Machine-learning estimates, not calculations

Calculations on Se on O's site next to Y on Hf's site in HfO2 (Pca21) with ML-estimated HSE06 (remark: shallow levels aren't counted) yield a transition level ε(+3/+1) measured from the VBM of 1.24 eV. Calculations on V_Ge-mediated Cu_Ge diffusion in cubic Ge (Fd-3m) (diamond-cubic, neutral) with ML-r2SCAN yield a migration barrier of 0.7 eV. Calculations on migration of the La interstitial in cubic GaSb (F-43m) (zinc-blende, +3 charge state) with ML-predicted r2SCAN yield a migration barrier of 1.33 eV. With surrogate HSE06, we obtain for the Ge–Ge complex (Ge_Cu–Ge_Cu) in cuprite Cu2O (remark: shallow levels aren't counted) a transition level ε(+1/0) measured from the VBM of 1.18 eV. With ML-estimated HSE06, we obtain for the Mn–Li complex (Mn_i–Li_i) in 2H-AlN a complex binding energy (energy cost of separating the pair) for Li_i^-1 + Mn_i^0 ⇌ (Li_i-Mn_i)^-1 of 1.15 eV. With surrogate HSE06, we obtain for the vacancy–P complex (V_C–P_C) in 4H-SiC (P63mc) (remark: shallow levels aren't counted) a transition level ε(0/−1) measured from the VBM of 2.23 eV. With ML-estimated HSE06, we obtain for the K–Zn complex (K_i–Zn_Al) in corundum (Al2O3) a complex binding energy (energy cost of separating the pair) for neutral defects of 7.75 eV. With ML-HSE06, we obtain for the N–Ba complex (N_O–Ba_Zr) in monoclinic ZrO2 a complex binding energy (energy cost of separating the pair) for Ba_Zr^0 + N_O^+2 ⇌ (Ba_Zr-N_O)^+2 of 2.72 eV. With estimated HSE06, we obtain for the Na–S complex (Na_i–S_Si) in diamond cubic Si (remark: shallow levels aren't counted) a transition level ε(+2/+1) measured down from the CBM of 1.05 eV. With ML-HSE06, we obtain for the Sr–Ag complex (Sr_Al–Ag_Al) in zinc blende AlAs (F-43m) a complex binding energy (energy cost of separating the pair) for Ag_Al^-1 + Sr_Al^-1 ⇌ (Ag_Al-Sr_Al)^-2 of -0.09 eV. Calculations on migration of the Pd interstitial in monoclinic Ga2O3 (C2/m) (β-phase, +4 charge state) with estimated r2SCAN yield a migration barrier of 1.5 eV. With ML-HSE06, we obtain for the vacancy–Ge complex (V_O–Ge_Sn) in rutile SnO2 (P42/mnm) a complex binding energy (energy cost of separating the pair) for Ge_Sn^0 + V_O^+2 ⇌ (Ge_Sn-V_O)^+2 of 0.45 eV. Calculations on the vacancy–Zr complex (V_S–Zr_Mo) in molybdenite (MoS2) (P63/mmc) with estimated HSE06 yield a complex binding energy (energy cost of separating the pair) for Zr_Mo^-2 + V_S^0 + h⁺ ⇌ (Zr_Mo-V_S)^-1 of 0.45 eV. With ML-estimated r2SCAN, we obtain for migration of the Be interstitial in trigonal SiO2 (P3221) (α-quartz, neutral) a migration barrier of 1.13 eV. Calculations on the F–Ga complex (F_i–Ga_Zr) in monoclinic ZrHfO4 (Pc) (compositionally ordered alloy) with estimated HSE06 yield a complex binding energy (energy cost of separating the pair) for Ga_Zr^0 + F_i^0 ⇌ (Ga_Zr-F_i)^0 of 1.22 eV. Calculations on migration of the S interstitial in cubic Sc2O3 (Ia-3) (bixbyite, +2 charge state) with ML-predicted r2SCAN yield a migration barrier of 1.59 eV. Calculations on the Te–Ga complex (Te_O–Ga_Zn) in B4 ZnO with ML-HSE06 yield a complex binding energy (energy cost of separating the pair) for Ga_Zn^+1 + Te_O^0 ⇌ (Ga_Zn-Te_O)^+1 of 0.05 eV. Calculations on the La–In complex (La_Ga–In_Ga) in cubic GaAs with ML-HSE06 yield a complex binding energy (energy cost of separating the pair) for In_Ga^0 + La_Ga^0 ⇌ (In_Ga-La_Ga)^0 of -0.03 eV. With ML-HSE06, we obtain for F on O's site next to Re on In's site in InGaZnO4 (P2/m) (an ordered alloy) a complex binding energy (energy cost of separating the pair) for Fermi energy at mid-gap of -0.99 eV. Calculations on the vacancy–As complex (V_Ga–As_Ga) in wurtzite GaN with ML-predicted HSE06 yield a complex binding energy (energy cost of separating the pair) for As_Ga^+2 + V_Ga^-2 ⇌ (As_Ga-V_Ga)^0 of 2.48 eV. Calculations on V_Ni-mediated Sb_Ni diffusion in cubic Ni (Fm-3m) (fcc) with ML-r2SCAN yield a migration barrier of 1.3 eV. With estimated HSE06, we obtain for the In–C complex (In_Mg–C_Mg) in B1 MgO a complex binding energy (energy cost of separating the pair) for C_Mg^-2 + In_Mg^0 ⇌ (C_Mg-In_Mg)^-2 of 2.16 eV. With ML-predicted r2SCAN, we obtain for migration of the Ta interstitial in orthorhombic YF3 (Pnma) (orthorhombic, +2 charge state) a migration barrier of 1.71 eV. With ML-HSE06, we obtain for the F–C complex (F_i–C_i) in zinc blende ZnS a complex binding energy (energy cost of separating the pair) for neutral defects of 1.97 eV.